Estimates, from a fitted model

Correction: the ML-estimated fundamental gap of K2Cd3O4 is 2.37 eV.
- Sr6Co0.98Ni0.02Ru2O12: ML-estimated compressional wave velocity ~ 5.4 km/s
The tabulated ML-estimated forbidden gap of In0.76Ni0.24TaO4 is 4.3 eV.
The ML-estimated bandgap of bismuth selenide chloride has a value of 1.69 eV.
The room-temperature ML-estimated highest Γ-point phonon frequency of PrCuSn2 is 164 cm-1.
The ML-estimated optical refractive index of Zn2Cu(PO4)2 is 1.89.
At room temperature the ML-estimated volume per atom of K2Ag2SnS4 is approximately 25 Å³.
We take the ML-estimated Debye temperature Θ_D of VPd2Al (#225) to be 282 K.